A machine-learned model estimated all of the following values to approximate the stated functional; they are not calculations or measurements. Some random noise has been added.

[ML-predicted HSE06] The defect binding energy (pair and separate parts all uncharged, positive means bound) for wurtzite GaN containing Sb substituting for Ga and an extra Ti atom between lattice sites as nearest neighbours is 0.6 eV.
For reference, the ML-predicted HSE06 defect binding energy (pair and separate parts all uncharged, positive means bound) for the 1NN complex of substitutional Zn with a single C atom replacing Ge in Ge (Fd-3m) is 0.60 eV.
We consider Mg at a site normally held by Si sitting between the Ta film and the Si(001) surface (remark: an idealized interface), for which the ML-predicted r2SCAN segregation energy per dopant atom is -2.94 eV.
The ML-predicted HSE06 data give the defect binding energy (pair and separate parts all uncharged, positive means bound) for a vacancy on the Si sublattice and the Zn-on-Si substitution in adjacent positions in the SiGe lattice as 1.24 eV.
For a film of Fe(110) on Hf-ended orthorhombic perovskite-type SrHfO3(010) with B at 1/3 monolayer coverage at the interface (remark: this method failed a lab check: a work of adhesion's change between two substrates), ML-predicted r2SCAN+rVV10 gives the impurity-modified work of separation as 1.46 J/m2.
The ML-predicted HSE06 result for the pair stabilization energy (energy saved by combining two neutral defects into a neutral complex) of the first-neighbour pair formed by Ni on the Ge sublattice and a single Al interstitial in SiGe (F-43m) is 2.19 eV.
The binding energy (energy released when two neutral defects form a neutral pair) for a pair of adjacent defects in bulk 2H-MoS2 comprising one Sb atom in place of a host Mo atom and a single Ag atom replacing Mo, according to ML-predicted HSE06, is 0.7 eV.
Result for the Nb interstitial at an interface site in the VSi2/Ge(111) stack (remark: an idealized interface), ML-predicted r2SCAN level, minimum segregation energy (interface minus semiconductor interior, at the most favourable site): -3.00 eV.
With ML-predicted r2SCAN, the energy of segregation (dopant at the optimal interface site minus dopant in the semiconductor) for the Rh2Sn/Ge(001) heterointerface hosting a single Cu interstitial (remark: an idealized interface) is -0.9 eV.
With the ML-predicted r2SCAN functional, the segregation energy (final minus initial energy as the dopant leaves the semiconductor interior for the best interface site) for Ge occupying one Si site at the interface between V2B3 (relaxed from COD 1510956) and Si(001) (remark: an idealized interface) works out to about -0.27 eV.
The value we adopt for the ML-predicted r2SCAN relaxed work of separation (impurity left on the energetically preferred surface) of the CuAu(101)/C49-type TiSi2(010) interface after the addition of 9.6 atoms/nm² of B (remark: not checked against measurements) is 1.7 J/m².
Next is the interface between TiAl(101) and LiCl(110) (rock salt structure) containing 13.7 atoms of H per square nanometre (remark: this method failed a lab check: a work of adhesion's change between two substrates), where ML-predicted r2SCAN+rVV10 puts the relaxed work of separation (cost per unit area of detaching the film, with the impurity on the more favourable face) at about 0.42 J/m2.
For a single Bi atom replacing O adjacent to the Sc_Be substitutional defect in BeO, we find the ML-predicted HSE06 neutral-state binding energy to be 3.07 eV.
The ML-predicted r2SCAN value of the interfacial dopant segregation energy for one F atom in an interstitial position at an interface site in the YZn3/Si(110) stack (remark: an idealized interface) is -1.99 eV.
